Estimates for ideal, clean interfaces

compound; theory; remark; work of separation [J/m²]
TbNiSb (100) on top of Ca4Al6O13 (100); ML-estimated r2SCAN+rVV10; -; 1.43
Ir2Si (010) on top of K (110); ML-estimated r2SCAN+rVV10; -; 1.4
Ta2O5 (110) on top of PtF4 (010); ML-estimated r2SCAN+rVV10; -; 0.85
Sn (100) on top of ZnTe (100); ML-estimated r2SCAN+rVV10; this method failed a lab check: work of separation; 0.57
Fm-3m Rh(100) on I4/mmm Mn2Au(103); ML-estimated r2SCAN+rVV10; -; 4.33
Pnma Cr3C2(001) on Pnma NiSi(001); ML-estimated r2SCAN+rVV10; -; 3.86
Cmcm ZrSi2(010) on Pmn21 WTe2(001); ML-estimated r2SCAN+rVV10; -; 1.33
Co2FeSi (110) on top of Cr3C2 (100); ML-estimated r2SCAN+rVV10; -; 4.93
Pt (100) on top of Ta2Si (211); ML-estimated r2SCAN+rVV10; -; 5.65
CaZnF4 (101) on top of GdNbO4 (110); ML-estimated r2SCAN+rVV10; -; 1.91
VB2 (10-12) on top of OsP2 (101); ML-estimated r2SCAN+rVV10; this method failed a lab check: work of separation; 3.71
MnTe (0001) on top of SrCN2 (01-12); ML-estimated r2SCAN+rVV10; -; 0.31
ScGe2 (021) on top of CuTe (001); ML-estimated r2SCAN+rVV10; -; 0.4
rhombohedral LaAlO3 (10-11) on top of Ba3P2O8 (0001); ML-estimated r2SCAN+rVV10; -; 0.93
Hf2S (10-12) on top of CdUO4 (010); ML-estimated r2SCAN+rVV10; this method failed a lab check: work of separation; 3.71
SnO2 (110) on top of Ba2ZnAs2 (010); ML-estimated r2SCAN+rVV10; -; 1.3
Al (001) deposited on Sn-terminated SrSnO3 (010); ML-estimated r2SCAN+rVV10; this method failed a lab check: a work of adhesion's change between two substrates; 2.3
P4/mmm CoPt(101) on P63/mmc Lu(0001); ML-estimated r2SCAN+rVV10; -; 4.26
NbSi2 (0001) on top of KLaS2 (0001); ML-estimated r2SCAN+rVV10; this method failed a lab check: work of separation; 0.3
V2C (110) on top of FePt (100); ML-estimated r2SCAN+rVV10; -; 5.1
Ag2O3 (010) on top of SrNb2O6 (101); ML-estimated r2SCAN+rVV10; -; 1.73
Fm-3m Al(111) on P6/mmm YCu5(0001); ML-estimated r2SCAN+rVV10; -; 3.35
TiGa3 (112) on top of orthorhombic BiVO4 (010); ML-estimated r2SCAN+rVV10; this method failed a lab check: work of separation; 1.34
Ni (111) on top of cubic La (111); ML-estimated r2SCAN+rVV10; -; 3.63